Predictions of a model fitted to DFT for materials that may not exist (not first-principles results):

Q: What does ML-DD-RSH-CAM give for Ge on P's site in Cs7KP8 [Pm] (remark: further charges may be stable)?
A: The (−1/0) thermodynamic transition level above the valence band edge is 1.27 eV.

Task: estimate the ML-HSE06 result for Fr3AmSb2O6 [P-3m1, No. 164].
Answer: estimated band gap 2.63 eV

Q: What does an ML model of the study of adsorption in HSE06 (starting from r2SCAN+rVV10's structures) give for a (11-2)-oriented surface of Ga2S3 (gallium sesquisulfide) [Cc, No. 9]?
A: The hybrid-DFT (HSE06) adsorption energy for *O is 2.00 eV.

Task: estimate the ML-r2SCAN result for TlW/SiO2 (remark: a learned potential made the glass; this method failed a lab check).
Answer: effective metal work function 3.84 eV